Estimates, from a fitted model

# ML-estimated enthalpy of formation [eV/atom]
Si2As2O (Cmc2_1, orthorhombic) | -0.85
AgCNbO | -0.94
K7Cd3ICl12 | -1.90
Nd(CuS)3 | -1.05
Y6Si4O17 | -3.69
Sb2Rh2O7 | -1.30
K2ZnO2 | -1.60
CeSCl | -2.59
PdF | -0.97
Ta0.05Ru0.95O1.96 | -1.18
MgSn2 | -0.14
F6K2Zn | -2.33
MgN2O6 | -0.97
CsAuBr4 | -0.88
Sc3Ga2IrC5 | -0.49
EuSbF5 | -3.21
Ta3Ge (Pm-3n) | -0.23
Ge3Br2O2 | -1.05
Nd2SnBi2O8 | -2.40
SrLi4 | -0.01
MnCdO3 | -1.68
Na2Mn2CO7 | -1.87
Eu6Cu3MoO15 | -2.65
Sr3N2 | -0.70